Approximate values: calculated results with some random noise added.

For a H–Ta defect pair (H_{i}–Ta_{Sn}) in rutile stannic oxide, the approximate HSE06 hybrid DFT binding energy (positive if they attract) (Fermi level at the valence band's top) is about 0.02 eV.
Applied to tetragonal AgAlS2(110) on zircon-type HfSiO4(101), approximate r2SCAN+rVV10 with HSE06 band edges gives the conduction offset (film less substrate) as about -2.0 eV.
In the approximate r2SCAN+rVV10 with HSE06 band edges description of a MoSeS/WTeS van der Waals heterostructure (remark: this method failed a lab check: barrier for holes), the hole barrier from the lower sheet into the upper is about 0.10 eV.
In this work, the electron barrier from the lower sheet into the upper for Bi2Te3 on GeI2 at the approximate r2SCAN+rVV10 with HSE06 band edges level is about -1.45 eV.
This section concerns a Cl–Sb defect pair (Cl_{i}–Sb_{Si}) in silicon (remark: Sb_Si–Cl_i(+2) is lower with its parts further apart), whose binding energy (positive if they attract) (Sb_Si(+1) + Cl_i(+1) → Sb_Si–Cl_i(+2)) in approximate r2SCAN meta-GGA is -0.6 eV.
The hole barrier obtained with approximate r2SCAN with HSE06 band edges for a CrCo2Ga/Ge(001) Schottky junction (remark: this method failed its lab check) is about 0.15 eV.
The hole barrier from the lower sheet into the upper obtained with approximate r2SCAN+rVV10 with HSE06 band edges for BN on HfS2 (remark: this method failed a lab check: barrier for holes) is -0.4 eV.
We consider Pnna GeAsSe(001) on R-3c Ga2O3(01-12), for which the approximate r2SCAN+rVV10 with HSE06 band edges valence offset (film less substrate) is about 1.10 eV.
